Machine-learning estimates, not calculations

Cd(0001) on SrO(001) | surrogate r2SCAN+rVV10 (remark: this method failed a lab check: a work of adhesion's change between two substrates) | reversible work per unit area to separate the interface into two free surfaces 0.7 J m-2
Al(001) on WB(112) (α-MoB structure) | surrogate r2SCAN+rVV10 (remark: this method has passed no lab check, and failed one on pairs that react) | reversible work per unit area to separate the interface into two free surfaces 3 J m-2
orthorhombic Mo2C(101) covered by fcc Rh(110) | surrogate r2SCAN+rVV10 | work per unit area to separate the interface into two free surfaces 5.1 J m-2
cubic RuAl(110) covered by cubic LaSe(100) | surrogate r2SCAN+rVV10 | work per unit area to separate the interface into two free surfaces 2.3 J m-2
trigonal SiO2(10-10) covered by orthorhombic RuB2(100) | surrogate r2SCAN+rVV10 (remark: this method failed a lab check: work of separation) | work per unit area to separate the interface into two free surfaces 2.6 J m-2
orthorhombic SrRuO3(100) covered by orthorhombic Pd3S(110) | surrogate r2SCAN+rVV10 | work per unit area to separate the interface into two free surfaces 2 J m-2
R-3m Sb2Te3(0001) on Fm-3m PbSe(100) | surrogate r2SCAN+rVV10 | work per unit area to separate the interface into two free surfaces 0.3 J m-2
hexagonal Al5C3N(0001) covered by pyrite-type RuTe2(111) | surrogate r2SCAN+rVV10 | work per unit area to separate the interface into two free surfaces 0.6 J m-2
Mg(0001) on C-terminated Ti3AlC(111) | surrogate r2SCAN+rVV10 (remark: this method has passed no lab check, and failed one on pairs that react) | reversible work per unit area to separate the interface into two free surfaces 2.5 J m-2
hexagonal TaS2(0001) covered by orthorhombic Hf3AlN(001) | surrogate r2SCAN+rVV10 | work per unit area to separate the interface into two free surfaces 2.7 J m-2
Pnma Ni2Ge(001) on I4/mcm Fe2B(001) | surrogate r2SCAN+rVV10 | work per unit area to separate the interface into two free surfaces 4.4 J m-2
orthorhombic CaAg(010) covered by tetragonal WSi2(101) | surrogate r2SCAN+rVV10 | work per unit area to separate the interface into two free surfaces 2 J m-2
hexagonal PtSn(10-10) covered by fcc Pb(110) | surrogate r2SCAN+rVV10 | work per unit area to separate the interface into two free surfaces 1.5 J m-2
Im-3m Fe(100) on Pm-3m BaZrO3(110) | surrogate r2SCAN+rVV10 (remark: this method failed a lab check: work of separation) | work per unit area to separate the interface into two free surfaces 1.3 J m-2
Mo(110) on Sc-terminated ScB2(11−21) | surrogate r2SCAN+rVV10 (remark: this method has passed no lab check, and failed one on pairs that react) | reversible work per unit area to separate the interface into two free surfaces 2.8 J m-2
Mg(0001) on VSi-terminated V3Si(001) | surrogate r2SCAN+rVV10 (remark: this method has passed no lab check, and failed one on pairs that react) | reversible work per unit area to separate the interface into two free surfaces 2.2 J m-2